Compound; Theory; Unrelaxed work of separation [J/m²]
monolayer SnS2 on Pb(111); ML-r²SCAN+rVV10; 0.50
nickel disilicide (111)–single-layer gallium telluride interface; ML-r²SCAN+rVV10; 0.31